Compound & Symmetry & Case & Method & Formation energy [eV] \\
\hline
C₂Co₂Y & No. 139 & V_Co⁰ defect, Co-rich & ML-r2SCAN meta-GGA & 2.04 \\
Al₄Zr₅ & No. 193 & V_Zr⁰ defect, Zr-rich & ML-r2SCAN meta-GGA & 2.30 \\
GeSe₂Sr₄ & No. 122 & V_Se⁰ defect, Se-rich & ML-r2SCAN meta-GGA & 4.97 \\
Sn3GeS4 & Pm & neutral S vacancy, S-rich & ML-r2SCAN+rVV10 & 2.34 \\
GeNb₂O₁₀Rb₂Sr₂ & No. 68 & V_Nb⁰ defect, Nb-rich & ML-r2SCAN meta-GGA & 13.84 \\
AuHf₄Ni & No. 124 & V_Au⁰ defect, Au-rich & ML-r2SCAN meta-GGA & 2.37 \\
Hf₂N₈Zr₅ & No. 166 & V_N⁰ defect, N-rich & ML-r2SCAN meta-GGA & 3.22 \\
Hg₂Ir₆O₂₇Sb₃Sr₄ & No. 12 & V_Sr⁰ defect, Sr-rich & ML-r2SCAN meta-GGA & 8.52 \\
Nb2Se9 & C2/c & neutral Se vacancy, Se-rich & ML-r2SCAN+rVV10 & 0.72 \\
InMgNiRh & No. 216 & V_Ni⁰ defect, Ni-rich & ML-r2SCAN meta-GGA & 0.23 \\
Cu₂MgSiTe₄ & No. 82 & V_Te⁰ defect, Te-rich & ML-r2SCAN+rVV10 & 2.61 \\
Ba₄Na₂O₅ & No. 2 & V_O⁰ defect, O-rich & ML-r2SCAN meta-GGA & 5.64 \\